Properties predicted by machine learning for known or invented materials (not simulated directly)

With ML-HSE, we obtain for La14Ag4Ru5O38 [P21/m] an estimated band gap E_g of 0.80 eV.

With ML-HSE, we obtain for NaScHf2S6 [P-31m] an estimated band gap E_g of 2.41 eV.

With ML-HSE, we obtain for Rb2Fe2PbO3(PO4)2 [P321] an estimated band gap E_g of 3.54 eV.

Calculations on LaAg2Bi2 [P21/m] with ML-HSE06 with spin-orbit coupling yield an estimated band gap E_g of 0.00 eV.

With ML-HSE, we obtain for YHf2VO8 [I-42m] an estimated band gap E_g of 4.10 eV.

With ML-G0W0 with spin-orbit coupling, we obtain for trirutile-type MgTa2O6 an estimated band gap E_g of 4.92 eV.

With ML-evGW0, we obtain for K2Sn2O3 [R-3m] an estimated band gap E_g of 2.49 eV.

With ML-HSE, we obtain for Ag3InF6 [P21/c] an estimated band gap E_g of 2.71 eV.

With ML-HSE06+D3, we obtain for TcH8Ta4O16 [R-3m] an estimated band gap E_g of 3.07 eV.

With ML-HSE, we obtain for Lu4SnGe2S12 [Cm] an estimated band gap E_g of 2.35 eV.

With ML-HSE, we obtain for BaSe2 [C2/c] an estimated band gap E_g of 1.53 eV.

With ML-HSE, we obtain for RuOF2 [Pca21] an estimated band gap E_g of 1.98 eV.

With ML-HSE, we obtain for Ba3In2As4 [C2/c] an estimated band gap E_g of 1.43 eV.

With ML-HSE, we obtain for Ca2BeIn2Se6 [Cc] an estimated band gap E_g of 2.53 eV.

Calculations on Fe2Cr3W(PO4)6 [P1] with ML-HSE yield an estimated band gap E_g of 1.77 eV.

With ML-HSE, we obtain for PbNb3S6 [P6322] an estimated band gap E_g of 0.00 eV.

Calculations on CsAc2F7 [Cmmm] with ML-G0W0 with spin-orbit coupling yield an estimated band gap E_g of 10.14 eV.

Calculations on Cs2SrF4 [Pbam] with ML-G0W0 with spin-orbit coupling yield an estimated band gap E_g of 9.69 eV.

With ML-HSE, we obtain for HoAgS2 [P41212] (remark: 4f levels left out) an estimated band gap E_g of 2.63 eV.

Calculations on CsTaO4 [P-1] with ML-HSE yield an estimated band gap E_g of 5.34 eV.

Calculations on Zn2NbBi2 [Cmc21] with ML-HSE06 with spin-orbit coupling yield an estimated band gap E_g of 0.00 eV.

Calculations on Np7PBr12 [Pmn21] with ML-HSE yield an estimated band gap E_g of 0.51 eV.

Calculations on Ca2TcIrF8 [P-1] with ML-HSE yield an estimated band gap E_g of 2.36 eV.

With ML-DD-r²SCANH with spin-orbit coupling, we obtain for Cu2BeSiSe2S2 [C2] an estimated band gap E_g of 2.60 eV.